ML estimates for known or invented materials (not simulated directly).

With ML-r2SCANh, we obtain for SrSbO2N (Pmc2_1) a predicted bandgap of 2.28 eV. Calculations on Mg3Si5As6 (R3) with ML-r2SCAN yield a modulus of rigidity (G) of 30.6 GPa.